Machine-learning estimates, not calculations

When Ti diffusing interstitially in wurtzite beryllium oxide (doubly positive) is calculated with surrogate r²SCAN, the migration barrier is 1.37 eV.

We ran ML-predicted HSE on C on O's site next to Li on Hf's site in HfO2 (space group Pca21) and found that its complex binding energy for C_O^{••} + Li_Hf′′′ → (C_O–Li_Hf)′ (> 0 is attractive) is 2.52 eV.

When In on Sn's site next to interstitial Co in rutile SnO2 (space group P42/mnm) is calculated with ML-estimated HSE, the complex binding energy for E_F = E_v + E_g/2 (> 0 is attractive) is 1.16 eV.

When the Ta_Ga–S_As pair in gallium arsenide (GaAs) is calculated with surrogate HSE, the complex binding energy for E_F = E_v + E_g/2 (> 0 is attractive) is 0.1 eV.

We ran ML-predicted HSE on the Sc_Hf–As_Hf pair in HZO (HfZrO4) (space group Pc, no. 7) (an ordered alloy) and found that its complex binding energy for As_Hf′′′ + Sc_Hf′ → (As_Hf–Sc_Hf)′′′′ (> 0 is attractive) is -0.21 eV.

When the Mo_Zr–Hf_Zr pair in m-zirconia is calculated with ML-predicted HSE (remark: shallow levels aren't counted), the E_CBM - E(0/+) is 1.96 eV.

We ran ML-estimated HSE on the O_i–F_i pair in gallium nitride (GaN) (remark: shallow levels aren't counted) and found that its E(0/+) - E_VBM is 0.78 eV.

When I on O's site next to S on O's site in α-quartz SiO2 (space group P3221) is calculated with ML-predicted HSE (remark: shallow levels aren't counted), the E(2+/3+) - E_VBM is 0.28 eV.

When the In_B–Ba_B pair in h-boron nitride (space group P63/mmc, no. 194) is calculated with ML-predicted HSE, the complex binding energy for Ba_B^{×} + In_B^{×} → (Ba_B–In_B)^{×} (> 0 is attractive) is 0.99 eV.

We ran surrogate r²SCAN on Ru diffusing interstitially in zincblende zinc sulfide (doubly positive) and found that its migration barrier is 1.32 eV.

When Cu on Sn's site next to Zn on Sn's site in α-SnO (space group P4/nmm) is calculated with ML-predicted HSE (remark: shallow levels aren't counted), the E(0/+) - E_VBM is 0.06 eV.

When F migration by the vacancy mechanism in C (space group Fd-3m) (diamond-cubic, on C's site, paired with a vacancy of C, charge -1) is calculated with ML-r²SCAN, the migration barrier is 5.29 eV.

When Br on O's site next to Ca on Ga's site in beta-Ga2O3 (space group C2/m) is calculated with ML-estimated HSE, the complex binding energy for Fermi level at the host's own trapped hole's level (> 0 is attractive) is 0.26 eV.

We ran ML-HSE on the Cd_Al–Be_Al pair in aluminum nitride (AlN) (remark: shallow levels aren't counted) and found that its E(2−/−) - E_VBM is 1.78 eV.

When the Ni_i–Ni_i pair in silicon (Si) is calculated with ML-predicted HSE, the complex binding energy for Ni_i^{×} + Ni_i^{×} → (Ni_i–Ni_i)^{×} (> 0 is attractive) is 0.12 eV.

We ran surrogate HSE on the K_i–Ca_Y pair in cubic yttrium oxide (space group Ia-3, no. 206) and found that its complex binding energy for Ca_Y^{×} + K_i^{•} → (Ca_Y–K_i)^{•} (> 0 is attractive) is 0.29 eV.

When Be on In's site next to C on P's site in zinc-blende InP (space group F-43m) is calculated with estimated HSE (remark: shallow levels aren't counted), the E(2−/−) - E_VBM is 0.27 eV.

When the H_i–Sn_Hf pair in zircon-type hafnium silicate is calculated with ML-predicted HSE, the complex binding energy for Sn_Hf^{×} + H_i^{•} → (Sn_Hf–H_i)^{•} (> 0 is attractive) is 0.11 eV.

We ran estimated HSE on the Ga_Si–Al_Ge pair in zincblende SiGe (space group F-43m, no. 216) (an ordered alloy) and found that its complex binding energy for neutral defects (> 0 is attractive) is -0.06 eV.

When the Si_O–Mo_In pair in bixbyite indium oxide is calculated with surrogate HSE, the complex binding energy for Mo_In^{••} + Si_O^{•} → (Mo_In–Si_O)^{•••} (> 0 is attractive) is 1.03 eV.

We ran ML-HSE on the S_O–Ge_Al pair in α-alumina (remark: shallow levels aren't counted) and found that its E(3−/−) - E_VBM is 7.6 eV.

We ran surrogate HSE on Na on Ga's site next to Sr on Zn's site in InGaZnO4 (space group P2/m) (an ordered alloy) and found that its complex binding energy for Na_Ga^{•} + Sr_Zn^{×} → (Na_Ga–Sr_Zn)^{•} (> 0 is attractive) is 0.52 eV.

When Al on Si's site next to Al on Si's site in 4H-SiC (space group P63mc) is calculated with surrogate HSE (remark: shallow levels aren't counted), the E(2−/−) - E_VBM is 0.83 eV.

When the Li_i–Se_O pair in zinc oxide (ZnO) is calculated with surrogate HSE, the complex binding energy for p-type limit, E_F = E_v (> 0 is attractive) is -0.23 eV.